These calculated values have been blurred a little, so none is exact

With approximate HSE06, we obtain for fluorine substituting for oxygen paired with an oxygen vacancy in hafnon, HfSiO4 a -2/-3 level relative to the VBM of 6.6 eV.
With approximate HSE06, we obtain for the Hf_Si substitutional defect and one O atom in an interstitial position side by side in β-Si3N4 a transition level above valence band (0/-2) of 1.92 eV.